Task: estimate the ML-HSE06 result for PdTeBr2 (P-1, no. 2).
Answer: estimated minimum direct band gap 1.52 eV

Task: estimate the ML-r2SCAN+rVV10 and r2SCAN result for Tl3OCl (Pnma, no. 62).
Answer: average longitudinal optical (LO) phonon energy 24.5 meV

Q: What does ML-r2SCAN give for Cr2In4RuO10 (Imm2)?
A: The MFA critical temperature Tc is 224 K.

Q: What does ML-r2SCAN+rVV10 and r2SCAN give for ZnGaSnAsP2 (C2, no. 5)?
A: The dimensionless Fröhlich hole–phonon coupling constant is 0.178.